Estimates for ideal, clean interfaces

{"formula": "ZrN(100) (Fm-3m) on a Mo3Ga(100) (Pm-3n) substrate", "xc": "estimated r2SCAN+rVV10", "work of interfacial separation [J/m2]": 2.98}
{"formula": "FeNi3(100) (Pm-3m) on a MgAl2O4(100) (Fd-3m) substrate", "xc": "estimated r2SCAN+rVV10", "remark": "this method failed a lab check: work of separation", "work of interfacial separation [J/m2]": 1.99}
{"formula": "Sr(111) on ThO2(111) (fluorite structure)", "xc": "estimated r2SCAN+rVV10", "remark": "this method failed a lab check: a work of adhesion's change between two substrates", "work of separation (WoS) [J/m2]": 0.6}
{"formula": "I4/m Nb5Te4(110) on P3121 GeO2(10-11)", "xc": "estimated r2SCAN+rVV10", "remark": "this method failed a lab check: work of separation", "work of interfacial separation [J/m2]": 0.96}
{"formula": "Pt(111)/Mo2B(101) interface", "xc": "estimated r2SCAN+rVV10", "remark": "this method has passed no lab check, and failed one on pairs that react", "work of separation (WoS) [J/m2]": 4.94}
{"formula": "RuAl(110) (Pm-3m) on a Pt2Te3(0001) (R-3m) substrate", "xc": "estimated r2SCAN+rVV10", "work of interfacial separation [J/m2]": 1.59}
{"formula": "TiIr3(110) (Pm-3m) on a MgSc2S4(110) (Fd-3m) substrate", "xc": "estimated r2SCAN+rVV10", "remark": "this method failed a lab check: work of separation", "work of interfacial separation [J/m2]": 2.28}
{"formula": "AgScSe2(0001) (P-3m1) on an Ag2ZnSiS4(010) (Pc) substrate", "xc": "estimated r2SCAN+rVV10", "work of interfacial separation [J/m2]": 0.87}